ML estimates for materials that may not exist:

Q: What does ML-r2SCAN+rVV10 give for NpBr3 (neptunium(III) bromide) (space group #176)?
A: The m_h is 13.3 m₀.

Task: estimate the ML-r2SCAN+rVV10 result for K2NaHoPtCl5F3 (space group P21).
Answer: m_h 7.1 m₀

Task: estimate the ML-r2SCAN+rVV10 result for Sr8CaTh2Se17 (space group #6).
Answer: m_h 1.17 m₀

Task: estimate the ML-r2SCAN+rVV10 result for TlHgCl3 (space group #62).
Answer: m_h 1.81 m₀